ML-r²SCAN with HSE06's shift predicts that a-Y31.6Ca10.5O57.9 (remark: a learned potential made the glass; this method failed a lab check) has a predicted E_Tauc of 5.00 eV.

ML-r²SCAN with HSE06's shift gives a-Hf18.4Sr17.6Ti3.1O60.8 (remark: a learned potential made the glass; this method failed a lab check) a predicted E_Tauc of 4.81 eV.

ML-r²SCAN with HSE06's shift predicts that amorphous Fe74B26 oxynitride with 35% N (remark: a learned potential made the glass; this method failed a lab check) has a predicted E_Tauc of 3.27 eV.

ML-r²SCAN with HSE06's shift gives amorphous Si91Al9 oxynitride with 42% N (remark: a learned potential made the glass; this method failed a lab check) a predicted E_Tauc of 5.34 eV.

ML-r²SCAN with HSE06's shift predicts that amorphous Ti58Co34La8 oxide (remark: a learned potential made the glass; this method failed a lab check) has a predicted E_Tauc of 3.95 eV.

ML-r²SCAN with HSE06's shift predicts that a-Si16Nb14.8O69.1 (remark: a learned potential made the glass; this method failed a lab check) has a predicted E_Tauc of 4.58 eV.

ML-r²SCAN with HSE06's shift predicts that amorphous magnesia (remark: a learned potential made the glass; this method failed a lab check) has a predicted E_Tauc of 4.18 eV.

ML-r²SCAN with HSE06's shift gives a-BiGeTe (atomic ratio Bi:Ge:Te = 44:11:45) (remark: a learned potential made the glass; this method failed a lab check) a predicted E_Tauc of 0.71 eV.

ML-r²SCAN with HSE06's shift predicts that a-Ga23.6Al16.4O60 (remark: a learned potential made the glass; this method failed a lab check) has a predicted E_Tauc of 3.88 eV.

ML-r²SCAN with HSE06's shift predicts that a-Ti21.6B19.9O29.2N29.2 (remark: a learned potential made the glass; this method failed a lab check) has a predicted E_Tauc of 3.13 eV.

ML-r²SCAN with HSE06's shift gives amorphous Si23Sb25Ag3Te49 (remark: a learned potential made the glass; this method failed a lab check) a predicted E_Tauc of 0.68 eV.

ML-r²SCAN with HSE06's shift predicts that a-In23.2Y9.5P6.9B3.4O28.5N28.5 (remark: a learned potential made the glass; this method failed a lab check) has a predicted E_Tauc of 2.50 eV.

ML-r²SCAN with HSE06's shift gives a-AsSbTeS (atomic ratio As:Sb:Te:S = 49:28:7:16) (remark: a learned potential made the glass; this method failed a lab check) a predicted E_Tauc of 0.56 eV.

ML-r²SCAN with HSE06's shift gives a-InGeSeS (atomic ratio In:Ge:Se:S = 5:23:35:37) (remark: a learned potential made the glass; this method failed a lab check) a predicted E_Tauc of 1.95 eV.

ML-r²SCAN with HSE06's shift predicts that a-MgSeS (atomic ratio Mg:Se:S = 9:48:43) (remark: a learned potential made the glass; this method failed a lab check) has a predicted E_Tauc of 1.76 eV.

ML-r²SCAN with HSE06's shift predicts that a-Ta19.5Zr8.4Te2.1O69.9 (remark: a learned potential made the glass; this method failed a lab check) has a predicted E_Tauc of 4.58 eV.